Values estimated by a neural network for real and hypothetical materials (not simulated directly).

ML-r2SCAN+rVV10 with HSE06 band edges run on HgGa4Sb4Te (R3m), Mn atom occupying a Hg lattice site (remark: further charges may be stable) finished: transition level above valence band (0/-1) = 0.64 eV
ML-r2SCAN with HSE06 band edges run on Au2OSe2 (Cmc21), Se-site vacancy (remark: further charges may be stable) finished: transition level above valence band (0/-1) = 0.94 eV
ML-HSE run on calcium metaantimonate (P-31m), Li atom occupying a Ca lattice site (remark: further charges may be stable) finished: transition level above valence band (0/-1) = 0.88 eV
ML-r2SCAN+rVV10 with HSE06 band edges run on BaGeSiS4 (P21/m), Zn atom occupying a Ge lattice site (remark: further charges may be stable) finished: transition level above valence band (0/-1) = 3.04 eV
ML-r2SCAN+rVV10 with HSE06 band edges run on MgZn3Te4 (Amm2), Te-on-Zn antisite (remark: further charges may be stable) finished: transition level above valence band (0/-1) = 1.42 eV
ML-r2SCAN with HSE06 band edges run on Mg3SeS2 (Immm), Li on Mg's site (remark: further charges may be stable) finished: transition level above valence band (0/-1) = 0.28 eV
ML-DD-RSH-CAM run on ditantalum pentoxide (C2221), N atom occupying an O lattice site (remark: further charges may be stable) finished: transition level above valence band (0/-1) = 2.70 eV
ML-r2SCAN with HSE06 band edges run on SrLaPSe (P4/mmm), Mn atom occupying a Sr lattice site (remark: further charges may be stable) finished: transition level above valence band (0/-1) = 1.11 eV